# ML estimates for materials that may not exist

When TlPtF3 in Cc is calculated with ML-r2SCAN+U, the elastic shear modulus is 10 GPa.
We ran ML-DFT-r2SCAN on Y2CoNiSn4 in Pm, no. 6 and found that its elastic shear modulus is 33 GPa.
We ran ML-DFT-r2SCAN on CoBi5(GaO3)6 in P21/c and found that its elastic shear modulus is 56 GPa.
When WOCl3 in P21/c is calculated with ML-r2SCAN+U, the elastic shear modulus is 8 GPa.
When Y2AgSn8 in P4/mmm is calculated with ML-DFT-r2SCAN, the elastic shear modulus is 14 GPa.
We ran ML-DFT-r2SCAN on Sc2MoAlC2 in R-3m and found that its elastic shear modulus is 94 GPa.
When MnNiCu in Pmm2, no. 25 is calculated with ML-DFT-r2SCAN, the elastic shear modulus is 65 GPa.
When BaY2Ni4Ga2 in C2/m, no. 12 is calculated with ML-DFT-r2SCAN, the elastic shear modulus is 28 GPa.
We ran ML-r2SCAN+rVV10 on BiLaTe3 in Pnma, no. 62 and found that its elastic shear modulus is 19 GPa.
When Au3Sn2Si3P6 in I-43m is calculated with ML-DFT-r2SCAN, the elastic shear modulus is 43 GPa.
When Fr2PtI6 in Fm-3m, no. 225 is calculated with ML-r2SCAN+rVV10, the elastic shear modulus is 7 GPa.
We ran ML-DFT-r2SCAN on Y4Si4PdRh in P-3m1 and found that its elastic shear modulus is 60 GPa.
When MgCuAgAl in F-43m, no. 216 is calculated with ML-DFT-r2SCAN, the elastic shear modulus is 44 GPa.
We ran ML-DFT-r2SCAN on Y3Rh6Ga5 in P-42m, no. 111 and found that its elastic shear modulus is 45 GPa.
We ran ML-DFT-r2SCAN on Ca3O2Ge2 in R3m, no. 160 and found that its elastic shear modulus is 42 GPa.
When Ba3Ta6Ti8Cd2Ag3 in Pca21, no. 29 is calculated with ML-DFT-r2SCAN, the elastic shear modulus is 24 GPa.